| crystal | symmetry | functional | distance to the next conduction band of its spin [eV] |
|---|---|---|---|
| Ca₂CrGa₃O₈ | P4₂/mcm | ML-r2SCAN+U | 0.30 |
| Np₃H₂Se₆Cl₄ | P2/m | ML-r2SCAN+rVV10 | 0.02 |
| RhRuF6 | P1 | ML-r²SCAN | 0.27 |
| Na₄OsN₃ | Cc | ML-r²SCAN | 0.04 |
| Fr₂Cs₂Co₃O₆ | P1̄ | ML-r2SCAN+U | 0.04 |
| NiSc₂SbO₆ | C2 | ML-r2SCAN+U | 1.01 |
| BiMn₂ScO₆ | R3 | ML-r2SCAN+U+rVV10 | 0.97 |
| MgFeCo₂RhF₁₁ | R3̄m | ML-r2SCAN+U | 0.02 |
| Pr₃CuIrO₆ | C2/c | ML-r²SCAN | 0.02 |
| Cs₂FeF₄ | I4/mmm | ML-r2SCAN+U+rVV10 | 0.20 |
| Fe3Co4SeF19 | R3c | ML-r2SCAN+U | 0.03 |
| Ge₂VF₈ | P1̄ | ML-r2SCAN+U | 0.06 |